Estimated by a model fitted to DFT

* Pm-3n Nb3Ge(111) on I4/m Ti5Se4(100): ML-estimated r2SCAN+rVV10 W_sep 1.61 J m⁻²